Sr2YO3F [I4mm] / ML-r2SCAN / vibrational Helmholtz free energy at 50 K: 45.5 meV atom⁻¹
SrCo2As2 [I4/mmm] / ML-r2SCAN / vibrational Helmholtz free energy at 50 K: 31.2 meV atom⁻¹
AlSr3N3 [#14] / ML-r2SCAN / vibrational Helmholtz free energy at 50 K: 53.4 meV atom⁻¹
caesium iodide (CsI) [#225] / ML-r2SCAN+rVV10 / vibrational Helmholtz free energy at 50 K: 9.0 meV atom⁻¹
C10H17N3O4 [#4] / ML-r2SCAN / vibrational Helmholtz free energy at 50 K: 208.4 meV atom⁻¹
ordered AlAs0.5P0.5 [#115] / ML-r2SCAN / vibrational Helmholtz free energy at 50 K: 51.0 meV atom⁻¹
Mn2Ag [#140] / ML-r2SCAN / vibrational Helmholtz free energy at 50 K: 26.2 meV atom⁻¹
Cs3CuO3 [P21/c] / ML-r2SCAN+U / vibrational Helmholtz free energy at 50 K: 37.4 meV atom⁻¹
RhSn20Ga7Ba2 [#99] / ML-r2SCAN / vibrational Helmholtz free energy at 50 K: 17.9 meV atom⁻¹
CaY2Se4 [#227] / ML-r2SCAN+rVV10 / vibrational Helmholtz free energy at 50 K: 25.4 meV atom⁻¹
PtRb2H6 [#225] / ML-r2SCAN / vibrational Helmholtz free energy at 50 K: 144.3 meV atom⁻¹
SrAgF6 [#2] / ML-r2SCAN / vibrational Helmholtz free energy at 50 K: 45.3 meV atom⁻¹
Lu4Co12CuB4Pt3 [#6] / ML-r2SCAN / vibrational Helmholtz free energy at 50 K: 40.8 meV atom⁻¹
Mn3H6SeO7 [#14] / ML-r2SCAN+rVV10 / vibrational Helmholtz free energy at 50 K: 144.9 meV atom⁻¹
Bi4Te3 [#166] / ML-r2SCAN+rVV10 / vibrational Helmholtz free energy at 50 K: 12.2 meV atom⁻¹
NpHo2FeO6 [#15] / ML-r2SCAN+U / vibrational Helmholtz free energy at 50 K: 54.6 meV atom⁻¹